Task: estimate the ML-r2SCAN result for glassy Si0.55Mg0.29Al0.1Ti0.06O1.66 (remark: a learned potential made the glass).
Answer: formation energy E_f -2.95 eV per atom

Q: What does ML-r²SCAN+D3 give for glassy Ge0.37Si0.16As0.14Se0.26S0.07 (remark: a learned potential made the glass)?
A: The formation energy E_f is -0.07 eV per atom.

Task: estimate the ML-r²SCAN+D3 result for glassy Ga0.08Ge0.07Si0.08Se0.77 (remark: a learned potential made the glass).
Answer: formation energy E_f -0.21 eV per atom

Q: What does ML-r²SCAN+D3 give for glassy Si0.17Sb0.28Te0.48Se0.07 (remark: a learned potential made the glass)?
A: The formation energy E_f is 0.00 eV per atom.

Q: What does ML-r²SCAN+D3 give for glassy Ge0.25Se0.69S0.06 (remark: a learned potential made the glass)?
A: The formation energy E_f is -0.13 eV per atom.

Q: What does ML-r2SCAN give for amorphous Sb60La22Al18 oxynitride with 40% N (remark: a learned potential made the glass)?
A: The formation energy E_f is -1.69 eV per atom.

Q: What does ML-r2SCAN give for glassy Al0.53Sr0.24Si0.23O1.495 (remark: a learned potential made the glass)?
A: The formation energy E_f is -3.16 eV per atom.

Task: estimate the ML-r2SCAN result for glassy silicon magnesium scandium oxynitride (Mg/(Si+Mg+Sc) = 0.29, Sc/(Si+Mg+Sc) = 0.08, N/(N+O) = 0.14) (remark: a learned potential made the glass).
Answer: formation energy E_f -2.68 eV per atom

Task: estimate the ML-r²SCAN+D3 result for amorphous As7Ge5Te74S14 (remark: a learned potential made the glass).
Answer: formation energy E_f 0.07 eV per atom

Task: estimate the ML-r²SCAN+D3 result for amorphous As37Sb7S56 (remark: a learned potential made the glass).
Answer: formation energy E_f -0.08 eV per atom

Q: What does ML-r²SCAN+D3 give for GaGeAsSe glass (atomic ratio Ga:Ge:As:Se = 6:11:23:60) (remark: a learned potential made the glass)?
A: The formation energy E_f is -0.15 eV per atom.

Task: estimate the ML-r2SCAN result for glassy Si0.65Y0.31La0.04O1.825 (remark: a learned potential made the glass).
Answer: formation energy E_f -3.22 eV per atom